The numbers that follow are not calculations or measurements: all are machine-learned estimates of what the specified method would give. Some random noise has been added.

Estimated r²SCAN puts the segregation energy (negative when the best interface site is more stable than a site inside the semiconductor) for the As_Si substitutional defect at the junction of Be and SiGe(100) (remark: an idealized interface) at -1.3 eV.
With estimated r²SCAN, the best-site segregation energy (interface minus semiconductor interior) for tin on the Si sublattice placed at the amorphous Al0.7Ca0.3O1.35-on-SiGe3(001) interface (remark: an idealized interface; a learned potential made the glass) is 0.0 eV.
In this work, the work of separation after relaxation for TiO2(110) (rutile type) covered first with 11.8 atoms of chlorine per square nanometre and then with Pd(001) (remark: this method failed a lab check: a work of adhesion's change between two substrates) at the estimated r2SCAN+rVV10 level is 0.7 J/m2.
For the binding energy of the added interstitial for interstitial tantalum added to the vacancy-dopant cluster P3V in germanium (Ge) (remark: all defects neutral), the estimated HSE value is 3.4 eV.
Note on the IrGa/Si(110) heterointerface hosting substitutional magnesium (remark: an idealized interface): segregation energy (negative when the best interface site is more stable than a site inside the semiconductor) with estimated r²SCAN is about -3.9 eV.
Estimated HSE predicts the binding energy of the complex (positive if bound) for neutral defects for a complex of a substitutional Au impurity and a substitutional Ag impurity in elemental silicon to be about 0.94 eV.
Estimated HSE | a nearest-neighbor Bi_{Ge}–Ta_{Ge} pair in zinc-blende Si₀.₅Ge₀.₅ (F-43m, ordered arrangement of the alloy atoms) | binding energy (positive if they attract) (between neutral defects) | 0.4 eV
The estimated r²SCAN value of the segregation energy (final minus initial energy as the dopant leaves the semiconductor interior for the best interface site) for an interface between ScGe and Si(110) containing substitutional sulfur on the Si site (remark: an idealized interface) is about -3.4 eV.
Checked the estimated r²SCAN bulk-to-interface transfer energy (dopant energy at the best interface site minus that in the semiconductor) for the YSn3/SiGe(100) interface with a single niobium interstitial (remark: an idealized interface) and got about -1.54 eV.
Estimated HSE predicts the binding energy Eb for neutral defects (> 0 is attractive) for a vacancy of Hf next to N on O's site in monoclinic HfO2 (P21/c) to be 2.4 eV.
The total vacancy-dopant binding energy obtained with estimated HSE for a monovacancy with one P and one As substituted in its first shell in diamond cubic Si (remark: all defects neutral) is about 3.51 eV.
